Rough figures, taken from calculations and perturbed at random.

According to approximate r2SCAN, the change in the band offsets of Si₀.₇₅Ge₀.₂₅ relative to Si for the oxygen interstitial defect at the interface formed by Si₀.₇₅Ge₀.₂₅ on the (001) face of silicon (2D concentration of 1.69×10¹⁴ atoms per cm²) (remark: the alloy is an ordered stand-in; a nearly equal site gives another shift) equals 0.1 eV.
If approximate r2SCAN is used for Fe in place of Ga or In at the interface of In0.5Ga0.5P on GaAs(001) (1.56×10¹⁴ per cm²), the resulting band offset shift (In₀.₅Ga₀.₅P − GaAs) is about 0.04 eV.
What does approximate HSE06 give for the band offset shift (In₀.₅Al₀.₅P − In₀.₅Ga₀.₅P) of Fe in place of Al, Ga or In at the interface of In0.5Al0.5P on In0.5Ga0.5P(001) (1.55×10¹⁴ per cm²)? 0.01 eV.
Property: band offset shift (Al₀.₂₅Ga₀.₇₅N − GaN); system: B replacing Al or Ga at the interface of Al₀.₂₅Ga₀.₇₅N grown on GaN(0001) (2D concentration of 2.85×10¹⁴ atoms per cm²); approximate r2SCAN value: about -0.03 eV.
With the approximate HSE06 functional, the change in the band offsets of GaAs relative to Ge for C in place of Ge at the interface of GaAs on Ge(001) (1.55×10¹⁴ per cm²) works out to about 0.07 eV.
Method: approximate r2SCAN; property: shift in band alignment of silicon with respect to Si₀.₇₅Ge₀.₂₅; structure: C_Ge or C_Si at the interface between Si and the Si₀.₇₅Ge₀.₂₅(001) substrate (2D concentration of 0.41×10¹⁴ atoms per cm²) (remark: the alloy is an ordered stand-in); value: -0.02 eV.
Note on Sc replacing Al or Ga at the interface of Al₀.₂₅Ga₀.₇₅N grown on GaN(0001) (2D concentration of 2.85×10¹⁴ atoms per cm²): band offset shift (Al₀.₂₅Ga₀.₇₅N − GaN) with approximate r2SCAN is about 0.01 eV.
[approximate HSE06] The change in the band offsets of Si₀.₅Ge₀.₅ relative to Si for the Si₀.₅Ge₀.₅/Si(111) heterojunction with Pb on an interfacial Ge or Si site (2D concentration of 1.95×10¹⁴ atoms per cm²) (remark: the alloy is an ordered stand-in) is 0.0 eV.
Approximate r2SCAN puts the shift in band alignment of germanium with respect to Si₀.₂₅Ge₀.₇₅ for tin replacing germanium or silicon at the interface between the Ge layer and the Si₀.₂₅Ge₀.₇₅(001) substrate (2D concentration of 1.59×10¹⁴ atoms per cm²) (remark: the alloy is an ordered stand-in) at 0.0 eV.
With exchange and correlation described by approximate r2SCAN, the band offset shift (In₀.₂₅Ga₀.₇₅As − GaAs) for the In₀.₂₅Ga₀.₇₅As/GaAs(001) heterojunction with an interfacial N_As defect (2D concentration of 0.78×10¹⁴ atoms per cm²) is about 0.01 eV.
The short answer is that the approximate r2SCAN change in the band offsets of Si₀.₅Ge₀.₅ relative to Si for O as an interstitial at the interface of Si0.5Ge0.5 on Si(110) (1.19×10¹⁴ per cm²) (remark: the alloy is an ordered stand-in) is about 0.00 eV.
Note on substitutional C on the Ge site at the GaAs/Ge(110) interface (2D concentration of 0.73×10¹⁴ atoms per cm²): change in the band offsets of GaAs relative to Ge with approximate r2SCAN is 0.00 eV.
Within approximate r2SCAN, the change in the band offsets of GaAs relative to Ge for substitutional Pb on the Ge site at the GaAs/Ge(110) interface (2D concentration of 1.46×10¹⁴ atoms per cm²) comes to 0.05 eV.
For Pb in place of Ge or Si at the interface of Si0.5Ge0.5 on Si(001) (1.69×10¹⁴ per cm²) (remark: the alloy is an ordered stand-in), the approximate HSE06 change in the band offsets of Si₀.₅Ge₀.₅ relative to Si is 0.0 eV.
With exchange and correlation described by approximate r2SCAN, the change in the band offsets of GaAs relative to Ge for substitutional Pb on the Ge site at the GaAs/Ge(001) interface (2D concentration of 1.55×10¹⁴ atoms per cm²) is about 0.05 eV.
With approximate HSE06, the band offset shift (AlAs − GaAs) for the AlAs/GaAs(001) heterojunction with an interfacial Bi_As defect (2D concentration of 1.56×10¹⁴ atoms per cm²) is 0.01 eV.
The entry for Mg in place of Si at the interface of GaP on Si(001) (1.69×10¹⁴ per cm²) records the approximate r2SCAN change in the band offsets of GaP relative to Si as about 0.48 eV.
